Estimates, from a fitted model

For each compound: ML-estimated bandgap [electron volts]; ML-estimated formation enthalpy per atom [eV/at.]
sodium strontium tantalum oxide Na2SrTa2O7: 3.85, -3.0
lithium silver vanadium sulfide Li2.94Ag0.06VS4: 2.04, -1.2
lithium arsenide LiAs5: 0.92, -0.19
AgInSe4Si: 2.17, -0.53
AgBiSe0.4S0.6O: 1.19, -0.70
Tb2Co2O5 (space group P42/m): 2.13, -2.7
CdSi0.8Ge0.2As2: 1.32, -0.18
SrCa2FeO4F: 2.28, -3.0